Machine-learning estimates, not calculations

Formula, Functional, W_sep [J m⁻²]
ZrMo₂(111) (Fd-3m) on top of Tc(10-10) (P6₃/mmc), ML-estimated r2SCAN+rVV10, 5.3
Fm-3m SrO(100) on Pm-3m KMgF3(100), ML-estimated r2SCAN+rVV10, 0.6